- film of Pt (111) on C-ended W2C (110) (ζ-Fe2N type): ML-r2SCAN+rVV10 (remark: this method failed a lab check) work of separation 3.7 J/m²
- Ca5Si3 on GaN (10-10): ML-r2SCAN meta-GGA specific interfacial energy 0.6 J/m²
- melt-quenched amorphous Zr0.57Ba0.23B0.2O0.589N0.72: ML-r2SCAN with HSE06's shift (remark: a learned potential made the glass; this method failed a lab check) estimated band gap energy by the Tauc method 3.1 eV
- BaPt(PO4)2 in P-3: ML-HSE06 hybrid DFT estimated band gap 4.3 eV
- BNbO4 in P2/c, native boron interstitial, in the growth that favours it most: ML-r2SCAN with HSE06 band edges (remark: further charges may be stable) formation energy with the Fermi level at midgap -0.9 eV
- Mn3NiTeSe3 in C2/m: ML-HSE06 hybrid DFT high-frequency dielectric constant 11
- HfZr4Cu in P4/nmm: ML-r2SCAN meta-GGA plasma frequency ωp 3.6 eV
- Al3Ge3MoAsO12 in P-31m: ML-r2SCAN meta-GGA CBM effective mass 2.1 m0
- Cd5Ga2Sb2S5 in P-4: ML-r2SCAN+rVV10 shear modulus G 20 GPa
- RaTh(AsO4)2 in C2/m, (111) surface, from the bulk band edges: ML-HSE06 hybrid DFT ionization potential 8.1 eV
- melt-quenched amorphous Sb30Si5Se61S4: ML-HSE06 hybrid DFT (remark: a learned potential made the glass) estimated E_gap (excl. tail states) 1.8 eV
- YBO3 in R-3c: ML-r2SCAN, quasi-harmonic to first order average linear CTE at 300 K (r2SCAN) 3 ppm/K